* Ge/InxGa1−xP (x = 0.8125), (110) orientation, at the in-plane lattice constant of GaAs: ML-HSE06 + spin-orbit coupling (remark: this method failed a lab check) valence-band offset (Ge minus In0.8125Ga0.1875P) 0.84 eV